Neural-network predictions for possibly hypothetical materials:

According to ML-HSE06, Ag1 Al5 Te8 (space group C2) has an E_f of -0.53 eV atom⁻¹.
At the ML-r2SCAN+D4 level, the (010) surface of V2RuGe (space group Ama2) shows a workfunction of 4.34 eV.
According to ML-r2SCAN+rVV10, Li1 Mn1 Na1 Se2 (space group P3m1) has a predicted energy band gap of 2.22 eV.
According to ML-HSE06, Bi2 In1 K2 La6 Sb1 (space group Pmma) has a predicted energy band gap of 0.00 eV.